Calculated results with some random noise added

1. 4H-SiC, As substituting for Si paired with N at an interstitial site at nearest-neighbour distance: approximate HSE06 (remark: N_i can rearrange into a lower defect) binding energy (positive if they attract) (between neutral defects) 1.91 eV
2. wurtzite GaN, one As atom in place of a host N atom immediately neighbouring substitutional O on the N site: approximate HSE06 neutral binding energy -0.17 eV
3. alpha-Al2O3 in R-3c, C in place of one Al atom paired with interstitial H: approximate HSE06 (remark: C_Al–H_i(-4) can rearrange into a lower defect; some electrons of C_Al–H_i(-4) may be the host's own; C_Al–H_i(-4) may not be converged; the host may rearrange around C_Al–H_i(-3)) ε(-3/-4) referenced to the valence band edge 7.8 eV
4. HfO2 in Pca21, single Al atom replacing Hf adjacent to the Ta_Hf substitutional defect: approximate HSE06 depth of the +1/0 level below the CBM 4.74 eV